{"compound": "TaV2Co9", "space_group": "Cm", "system": "(13-2) surface", "method": "ML-DFT (PBEsol)", "γ_surf [J/m2]": 3.19}
{"compound": "glassy 44Al2O3·16Y2O3·28.8ZrO2·11.2HfO2", "method": "ML-r²SCAN with HSE06's shift", "remark": "a learned potential made the glass; this method failed a lab check", "estimated Tauc gap [eV]": 5.59}